Machine-learning estimates, not calculations

* α-Al2O3, nearest-neighbor pair of interstitial chromium and a tin atom occupying an aluminum site: ML-predicted HSE06 pair binding energy at total charge 0 1.27 eV
* polar orthorhombic HfO2, 1NN complex of a single Al atom replacing Hf with the V_Hf defect: surrogate HSE06 defect-pair binding energy for Al_Hf(-1) + v_Hf(-4) → Al_Hf–v_Hf(-5) -0.02 eV
* β-Ga2O3, complex of a Ba_Ga substitution and a Cu_Ga substitution: ML-estimated HSE06 binding energy when E_F lies at the conduction band's bottom -0.39 eV